formula  symmetry  case  theory  remark  result
Fe₂Ca₂O₅  Pnma  -  ML-r2SCAN+U and HSE06  -  static k value 16
Mg₂CoO₅B  Pbam  -  ML-r2SCAN+U  -  hole effective mass m_h* 5 m_0
film of amorphous Sc₀.₆Zr₀.₄O₁.₇ on 4H-SiC  -  -  ML-r2SCAN with hybrid band edges  a learned potential made the glass; this method failed a lab check  CBO (barrier for electrons) 0.5 eV
ReW₃Y₂(021) surface  Pmma  -  ML-r²SCAN  -  work function φ 3.3 eV
SnPdTe  R3  -  ML-r²SCAN  -  estimated bandgap 0.0 eV
IrTa₂(312) surface  I4/mcm  -  ML-r²SCAN  -  work function φ 4.3 eV
ScTaO4  P2/c  O migration by the vacancy mechanism, charge: -2, path: the easiest  ML-r2SCAN on a learned potential's paths  -  E_m 1.2 eV
TiSi (110) [Pnma]/CdZnTe₂ (100) [P-4m2] [zincblende (110)] stack  -  -  ML-r2SCAN+rVV10  this method failed a lab check  work of separation 1.0 J m-2
Rh (111) [Fm-3m]/MgO (100) [Fm-3m] stack  -  -  ML-r2SCAN+rVV10  this method failed a lab check  work of separation 1.0 J m-2
non-crystalline Sc₀.₄₄Si₀.₃₉Al₀.₁₇O₁.₆₉₅  -  -  ML-HSE06  a learned potential made the glass  estimated gap with tail states 5.5 eV
Ag2CaSiTe4  I-4  Ca and Si on each other's sites, charge: 0  ML-r2SCAN+rVV10  -  close anti-site pair energy 2.1 eV
amorphous HfO₂ covered by largely disordered CaMo, with 7 interfacial O atoms per nm²  -  -  ML-r²SCAN  a learned potential made the glass; this method failed a lab check  effective gate work function φ_m,eff 3.3 eV
Ca8Ir2Au  C2/m  -  ML-r²SCAN  -  E_form -0.4 eV per atom
AlBeHgCuTe₄  I-4  -  ML-r²SCAN  -  shear elastic modulus 25 GPa
YPd₃/Si (111), with Pd segregated at the interface  -  -  ML-r2SCAN with HSE06 band edges  this method failed a lab check  n-type barrier height 0.6 eV
ZnMnSiGe  P4/nmm  -  ML-HSE06  -  estimated bandgap 0.0 eV
PbMn₃Ba₄O₁₂  R-3m  -  ML-r2SCAN+U  -  hole effective mass m_h* 4 m_0
SiO₂–BaO–HfO₂ glass (59 mol% SiO₂, 35 mol% BaO, 6 mol% HfO₂)  -  -  ML-r2SCAN+rVV10  a learned potential made the glass  formation energy -3.2 eV per atom
Os₃Pu₅  I4/mcm  -  ML-r²SCAN  -  estimated bandgap 0.0 eV
SiGe (84.375% Ge)/SiSn (3.125% Sn) heterojunction, strained to Si₀.₇₅Ge₀.₂₅ (001)  -  -  ML-HSE06+SOC  this method failed a lab check  E_v(first layer) - E_v(second layer) 0.7 eV
ScY₃Si₃  C2/m  -  ML-HSE06  -  estimated bandgap 0.0 eV
amorphous HfO₂ covered by crystalline Si₃YC₄, with 7 interfacial O atoms per nm²  -  -  ML-r²SCAN  a learned potential made the glass; this method failed a lab check  effective gate work function φ_m,eff 3.9 eV
non-crystalline Se₇₂Zn₁₈Zr₁₀  -  -  ML-r2SCAN+rVV10  a learned potential made the glass  formation energy -0.5 eV per atom
CdZnS2  P2/m  at 300 K  ML-r2SCAN+rVV10  -  κ_L (isotopically pure) 7 W/mK
V₃P₂O₈  C2/m  -  ML-HSE06, on the structure from r2SCAN  -  optical dielectric constant 3.4
ScGePtIn  F-43m  -  ML-r²SCAN  -  B_0 113 GPa
Fm-3m NaF(100) on I4/mmm SnF4(001)  -  -  ML-r2SCAN+rVV10 with HSE06 band edges  -  E_v(film) - E_v(substrate) 3.7 eV
Sr₄CuO₅  C2/m  calculated at 300 K  ML-r²SCAN  -  κ_L (isotopically pure) 5 W/mK
monolayer SnSe on AuAl2(111)  -  -  ML-r2SCAN+rVV10  -  unrelaxed separation energy per unit area 1.2 J m-2
Nb₂TeO₈  C2/m  -  ML-r²SCAN  -  CBM effective mass 0.8 m_0
non-crystalline Al₀.₄₆Si₀.₃₉Hf₀.₁₅O₁.₇₇  -  -  ML-r2SCAN+rVV10  a learned potential made the glass  formation energy -3.2 eV per atom
Ba3Si4  P42/mnm  -  ML-HSE06  -  optical dielectric constant 14